Estimates for ideal, clean interfaces

* film of Zr (0001) on graphite-type C (0001): ML-predicted r2SCAN+rVV10 (remark: this method failed its lab check) work of separation 1.2 J/m²
* TiRe (110) [Pm3̄m]/Sr (101̄1) [P6₃/mmc] junction: ML-predicted r2SCAN+rVV10 work of separation 2 J/m²
* TaB₂ (0001) [P6/mmm]/Cs (110) [Im3̄m] junction: ML-predicted r2SCAN+rVV10 work of separation 1.3 J/m²
* P6/mmm ZrB2(0001) on Fm-3m Pb(111): ML-predicted r2SCAN+rVV10 work of separation 2.5 J/m²
* MoSi₂ (101) [I4/mmm]/CrSi₂ (101̄0) [P6₂22] junction: ML-predicted r2SCAN+rVV10 (remark: this method failed a lab check: work of separation) work of separation 3.5 J/m²
* CaCO₃ (101̄4) [R3̄c]/BiGaO₃ (001) [Pcca] junction: ML-predicted r2SCAN+rVV10 work of separation 0.9 J/m²
* Fm-3m AcH2(110) on P63/mmc WS2(0001): ML-predicted r2SCAN+rVV10 (remark: this method failed a lab check: work of separation) work of separation 1 J/m²
* Ta₂N (101̄0) [P3̄1m]/CaTe (100) [Fm3̄m] junction: ML-predicted r2SCAN+rVV10 (remark: this method failed a lab check: work of separation) work of separation 1.3 J/m²
* P4mm BaTiO3(210) on Cmc21 Sr2Nb2O7(010): ML-predicted r2SCAN+rVV10 work of separation 1 J/m²
* film of Mo (110) on NiSi₂ (111): ML-predicted r2SCAN+rVV10 (remark: this method has passed no lab check, and failed one on pairs that react) work of separation 3.9 J/m²
* ThRh₃ (100) [Pm3̄m]/Sb₂Se₃ (100) [Pnma] junction: ML-predicted r2SCAN+rVV10 (remark: this method failed a lab check: work of separation) work of separation 2.6 J/m²
* film of Ce (001) on NbB (111): ML-predicted r2SCAN+rVV10 (remark: this method has passed no lab check, and failed one on pairs that react) work of separation 3.2 J/m²
* Pt (111) [Fm3̄m]/Y₂C₃ (110) [I4̄3d] junction: ML-predicted r2SCAN+rVV10 work of separation 3.6 J/m²
* MoO₂ (010) [P2₁/c]/V₂AlC (0001) [P6₃/mmc] junction: ML-predicted r2SCAN+rVV10 work of separation 4.4 J/m²
* R-3m NaHoS2(10-11) on R-3m RbLuS2(0001): ML-predicted r2SCAN+rVV10 work of separation 0.5 J/m²
* film of Cu (001) on rutile-type GeO₂ (110): ML-predicted r2SCAN+rVV10 (remark: this method failed a lab check: a work of adhesion's change between two substrates) work of separation 1.5 J/m²
* P-62m Pt2Ge(10-10) on Pm-3n Nb3Te(111): ML-predicted r2SCAN+rVV10 work of separation 4.3 J/m²
* Ti₂GaC (0001) [P6₃/mmc]/Ti₂AlN (0001) [P6₃/mmc] junction: ML-predicted r2SCAN+rVV10 work of separation 5 J/m²
* ZnO (101̄0) [P6₃mc]/ZnF₂ (110) [P4₂/mnm] junction: ML-predicted r2SCAN+rVV10 work of separation 0.9 J/m²
* LiH (100) [Fm3̄m]/Si₃Ge (112) [P4̄m2] [diamond structure (110)] junction: ML-predicted r2SCAN+rVV10 work of separation 0.5 J/m²
* LuPd (100) [Pm3̄m]/ZrRu (100) [Pm3̄m] junction: ML-predicted r2SCAN+rVV10 work of separation 5.6 J/m²
* La₂O₂Te (103) [I4/mmm]/KLaS₂ (101̄4) [R3̄m] junction: ML-predicted r2SCAN+rVV10 work of separation 0.9 J/m²
* Pt₂Ge (101̄1) [P6̄2m]/Ti (0001) [P6₃/mmc] junction: ML-predicted r2SCAN+rVV10 work of separation 4.8 J/m²
* I4/mmm In(101) on Pm-3m SrMg(100): ML-predicted r2SCAN+rVV10 work of separation 1.5 J/m²